{"formula": "amorphous Pt72La28 oxide", "xc": "ML-r2SCAN+rVV10", "remark": "a learned potential made the glass", "Young's modulus [GPa]": 72}
{"formula": "SrTiO3(100) with an Y3GaO6(110) overlayer", "xc": "ML-r2SCAN+rVV10", "remark": "this method failed a lab check", "work of separation [J/m^2]": 1.73}
{"formula": "Ti-Zr-Hf-O glass (cation ratio Ti:Zr:Hf = 58:30:12)", "xc": "ML-r2SCAN meta-GGA", "remark": "a learned potential made the glass", "static k value": 26.7}
{"formula": "YB6(111) with a Ni(111) overlayer", "xc": "ML-r2SCAN+rVV10", "remark": "this method failed a lab check", "work of separation [J/m^2]": 3.04}
{"formula": "La6O12Te", "sg": "R-3", "case": "(0001) surface", "xc": "ML-r2SCAN meta-GGA", "ionization energy [eV]": 5.66}
{"formula": "amorphous Si66Sr27B7 oxynitride with 33% N", "xc": "ML-r2SCAN with HSE06's shift", "remark": "a learned potential made the glass; this method failed a lab check", "predicted Tauc band gap [eV]": 5.19}
{"formula": "indium magnesium tin zinc oxide glass (Mg/(In+Mg+Sn+Zn) = 0.26, Sn/(In+Mg+Sn+Zn) = 0.24, Zn/(In+Mg+Sn+Zn) = 0.17)", "xc": "ML-r2SCAN+rVV10", "remark": "a learned potential made the glass", "formation energy E_f [eV per atom]": -1.99}
{"formula": "film of Ti3Rh5 on GaAs(110)", "xc": "ML-r2SCAN with HSE06 band edges", "remark": "this method failed a lab check", "electron barrier height [eV]": 0.55}
{"formula": "CuTe35Ti36", "sg": "P-6m2", "xc": "ML-r2SCAN+rVV10", "average linear thermal expansion coefficient at room temperature [×10⁻⁶ K⁻¹]": 11.3}
{"formula": "β-Al1.25Ga0.75O3/β-Al0.5Ga1.5O3 on β-AlGaO3(010)", "xc": "an ML model of a dielectric-dependent hybrid+SOC", "remark": "this method failed a lab check", "barrier height for holes going from the first layer to the second layer [eV]": -0.15}
{"formula": "Na4PbSi2Te6", "sg": "C2", "case": "temperature: 300", "xc": "ML-r2SCAN+rVV10", "isotope-pure κph at room temperature, averaged over directions (BTE, r2SCAN) [W m-1 K-1]": 0.51}
{"formula": "CsSe2Y", "sg": "C2/m", "case": "selenium self-interstitial, in the growth that favours it most", "xc": "ML-r2SCAN with HSE06 band edges", "remark": "further charges may be stable", "formation energy ΔEf with the Fermi level at the center of the bandgap [eV]": 1.28}
{"formula": "Hf2S6Ti", "sg": "C2/m", "case": "niobium atom occupying a hafnium lattice site", "xc": "ML-HSE06 hybrid DFT", "remark": "further charges may be stable", "(+1/0) charge transition level above the VBM [eV]": 0.85}
{"formula": "EuK3O6Sb2", "sg": "P-3m1", "xc": "ML-r2SCAN meta-GGA", "hole effective mass mh* [m₀]": 3.11}
{"formula": "K2Mg3Te4", "sg": "I-4c2", "xc": "ML-r2SCAN meta-GGA", "hole effective mass mh* [m₀]": 1.08}
{"formula": "BaCdSe4Si", "sg": "Ama2", "xc": "ML-evGW0", "predicted electronic band gap [eV]": 3.93}